According to ML-r²SCAN, TiNbZn3 (space group Pm-3m) has a mean linear CTE at 300 K of 10.3 10⁻⁶/K. According to ML-r²SCAN, SrIr2In2 (space group I4/mmm) has a mean linear CTE at 300 K of 10.6 10⁻⁶/K. According to ML-r²SCAN, quasi-harmonic to first order, AlFeOSn (space group P63mc) has a r2SCAN-calculated average linear thermal expansivity at T = 300 K of 12.6 10⁻⁶/K. According to ML-r²SCAN, quasi-harmonic to first order, Ag5Ba2Ca4Ti (space group C2/m) has a r2SCAN-calculated average linear thermal expansivity at T = 300 K of 17.3 10⁻⁶/K. According to ML-r²SCAN, O12Ru2Y5 (space group C2/m) has a mean linear CTE at 300 K of 6.4 10⁻⁶/K. At the ML-r²SCAN, quasi-harmonic to first order level, Y3Mg2Al (space group P-3m1) shows a r2SCAN-calculated average linear thermal expansivity at T = 300 K of 12.6 10⁻⁶/K. According to ML-r²SCAN, quasi-harmonic to first order, MgMn24Ga2Co3Ni4Pt18 (space group P-3) has a r2SCAN-calculated average linear thermal expansivity at T = 300 K of 11.3 10⁻⁶/K. At the ML-r²SCAN, quasi-harmonic to first order level, AuCo3Si4 (space group Pm) shows a r2SCAN-calculated average linear thermal expansivity at T = 300 K of 9.8 10⁻⁶/K. At the ML-r²SCAN, quasi-harmonic to first order level, Sc3GaB (space group Pm-3m) shows a r2SCAN-calculated average linear thermal expansivity at T = 300 K of 9.1 10⁻⁶/K. According to ML-r²SCAN, O10Se3Sr2 (space group C2/c) has a mean linear CTE at 300 K of 15.6 10⁻⁶/K. According to ML-r²SCAN, quasi-harmonic to first order, K14O24Pb17 (space group P1) has a r2SCAN-calculated average linear thermal expansivity at T = 300 K of 15.8 10⁻⁶/K. According to ML-r²SCAN, In4PbTe3 (space group I4/mcm) has a mean linear CTE at 300 K of 24.3 10⁻⁶/K. According to ML-r²SCAN, quasi-harmonic to first order, Li3Pd2Zn13 (space group P-6m2) has a r2SCAN-calculated average linear thermal expansivity at T = 300 K of 21.7 10⁻⁶/K. According to ML-r²SCAN, quasi-harmonic to first order, O6PtTi2 (space group P42/mnm) has a r2SCAN-calculated average linear thermal expansivity at T = 300 K of 4.5 10⁻⁶/K. According to ML-r²SCAN, quasi-harmonic to first order, GaO3V (space group P-6m2) has a r2SCAN-calculated average linear thermal expansivity at T = 300 K of 6.0 10⁻⁶/K. According to ML-r²SCAN, Au2BiY5 (space group I4/mcm) has a mean linear CTE at 300 K of 13.4 10⁻⁶/K.